{"formula": "amorphous Ge58Te42", "xc": "ML-r2SCAN+rVV10", "remark": "a learned potential made the glass", "Young's modulus [GPa]": 36}
{"formula": "amorphous Hf0.76Ta0.24OxNy (N/(N+O) = 0.06)", "xc": "ML-r2SCAN+rVV10", "remark": "a learned potential made the glass", "Young's modulus [GPa]": 143}
{"formula": "amorphous Al48B25Na20Cu7 oxide", "xc": "ML-r2SCAN+rVV10", "remark": "a learned potential made the glass", "Young's modulus [GPa]": 73}
{"formula": "amorphous C0.51H0.29Si0.2 (ρ = 2.379 g/cm³)", "xc": "ML-r2SCAN+rVV10", "remark": "a learned potential made the glass", "Young's modulus [GPa]": 189}
{"formula": "amorphous Zr63Ta37 oxide", "xc": "ML-r2SCAN+rVV10", "remark": "a learned potential made the glass", "Young's modulus [GPa]": 122}
{"formula": "amorphous Ag27Te46S27", "xc": "ML-r2SCAN+rVV10", "remark": "a learned potential made the glass", "Young's modulus [GPa]": 30}
{"formula": "amorphous B60Nb27Fe13 oxide", "xc": "ML-r2SCAN+rVV10", "remark": "a learned potential made the glass", "Young's modulus [GPa]": 50}
{"formula": "amorphous B9Co24Fe67", "xc": "ML-r²SCAN", "remark": "a learned potential made the glass; the modulus is about 15% above a fully relaxed glass's", "Young's modulus [GPa]": 158}
{"formula": "amorphous Al68As4Ge3Sb25", "xc": "ML-r2SCAN+rVV10", "remark": "a learned potential made the glass", "Young's modulus [GPa]": 66}
{"formula": "amorphous Ca69Mo4Ti22W5", "xc": "ML-r²SCAN", "remark": "a learned potential made the glass; the modulus is about 15% above a fully relaxed glass's", "Young's modulus [GPa]": 22}
{"formula": "amorphous Au29Cu68P3", "xc": "ML-r²SCAN", "remark": "a learned potential made the glass; the modulus is about 15% above a fully relaxed glass's", "Young's modulus [GPa]": 74}
{"formula": "amorphous Ta58Al23Mo13Bi6 oxide", "xc": "ML-r2SCAN+rVV10", "remark": "a learned potential made the glass", "Young's modulus [GPa]": 84}